Estimated by a model fitted to DFT

[ML-estimated HSE06] 3C-SiC (F-43m), complex formed by an oxygen dopant on a silicon site and a boron dopant on a carbon site: complex binding energy (B_C^{-1} + O_Si^{+2} -> (B_C–O_Si)^{+1}, positive means attraction) = 2.86 eV
[surrogate HSE06] monoclinic ZrO2, complex formed by the carbon interstitial and a tungsten dopant on a zirconium site (remark: shallow levels aren't counted): charge-state transition level (+4/+2) referenced to the VBM = 2.34 eV
[estimated HSE06] diamond-cubic Si, vacancy-mediated zinc diffusion on the silicon sublattice, neutral: migration barrier = 1.51 eV
[surrogate HSE06] diamond-cubic Ge (Fd-3m), complex formed by selenium at a substitutional site and indium at a substitutional site: complex binding energy (In_Ge^{-1} + Se_Ge^{+2} -> (In_Ge–Se_Ge)^{+1}, positive means attraction) = 1.11 eV
[ML-predicted HSE06] beta-Si3N4 (P63/m), Ca on Si's site next to Si on N's site (remark: shallow levels aren't counted): charge-state transition level (+3/+1) referenced to the VBM = 1.38 eV
[ML-r²SCAN] HfO2 (Pca21), P migration by the interstitial mechanism, polar orthorhombic, charge +1: migration barrier = 1.04 eV
[ML-predicted HSE06] α-Al2O3 (R-3c), Nb on Al's site next to Y on Al's site (remark: shallow levels aren't counted): charge-state transition level (0/−1) under the CBM = 1.21 eV
[surrogate HSE06] wurtzite GaN, complex formed by the fluorine interstitial and the copper interstitial: complex binding energy (Cu_i^{+1} + F_i^{0} -> (Cu_i–F_i)^{+1}, positive means attraction) = 1.19 eV
[estimated HSE06] cubic GaAs, complex formed by the fluorine interstitial and a strontium dopant on a gallium site: complex binding energy (Sr_Ga^{-1} + F_i^{+1} -> (Sr_Ga–F_i)^{0}, positive means attraction) = 0.84 eV
[ML-predicted r²SCAN] ordered zinc-blende Si0.5Ge0.5, interstitial phosphorus (P_i) diffusion, neutral: migration barrier = 0.66 eV
[surrogate HSE06] monoclinic Ga2O3, complex formed by a zinc dopant on a gallium site and a tellurium dopant on an oxygen site (remark: shallow levels aren't counted): charge-state transition level (+5/+3) referenced to the VBM = 1.01 eV
[estimated HSE06] α-quartz SiO2, complex formed by a strontium dopant on a silicon site and a phosphorus dopant on a silicon site (remark: shallow levels aren't counted): charge-state transition level (−1/−3) referenced to the VBM = 7.35 eV